Surrogate-model predictions for real and hypothetical materials (not simulated directly):

Cr1 Li1 Mn3 Se4 Te2 in No. 156 | ML-r2SCAN meta-GGA | crystal density 5.13 g/cm³
Br3 Rh3 Sn2 in No. 187 | ML-r2SCAN meta-GGA | crystal density 6.80 g/cm³